crystal; method; remark; VBO (film − the substrate) [eV]
NdSF(001)/Ag₂SeO₄(001) heterostructure; ML-r2SCAN+rVV10 with HSE06 band edges; 4f levels left out; 0.44
InGaP₂(100) [zincblende (110)]/GaSb(110) heterostructure; ML-r2SCAN+rVV10 with HSE06 band edges; -; -0.77
BaCl₂(001)/MgF₂(100) heterostructure; ML-r2SCAN+rVV10 with HSE06 band edges; -; 3.36
Ca₅P₃O₁₂F(112̄0)/SrF₂(111) heterostructure; ML-r2SCAN+rVV10 with HSE06 band edges; -; 2.02
Fm-3m KCl(100) on Cmc21 SrBi2Ta2O9(100); ML-r2SCAN+rVV10 with HSE06 band edges; -; -0.48
InGaSb₂(001) [zincblende (100)]/SrN₆(011) heterostructure; ML-r2SCAN+rVV10 with HSE06 band edges; -; 3.34
Ga₂AsP(100) [zincblende (110)]/MoSe₂(0001) heterostructure, fit 2; ML-r2SCAN+rVV10 with HSE06 band edges; -; 0.04
Pnma BaBr2(001) on Fm-3m MgS(100); ML-r2SCAN+rVV10 with HSE06 band edges; -; -1.01
Sr₃P₂O₈(0001)/InP(111)B heterostructure, fit 2; ML-r2SCAN+rVV10 with HSE06 band edges; -; -2.46
GaP(110)/SnO₂(100) heterostructure; ML-r2SCAN+rVV10 with HSE06 band edges; -; 2.67
BiSe₂(100)/ScAlN₂(110) [wurtzite (10-10)] heterostructure; ML-r2SCAN+rVV10 with HSE06 band edges; -; 1.02
P4/nmm Ba2OTe(001) on Ibam Ba2ZnBi2(010); ML-r2SCAN+rVV10 with HSE06 band edges; -; -2.06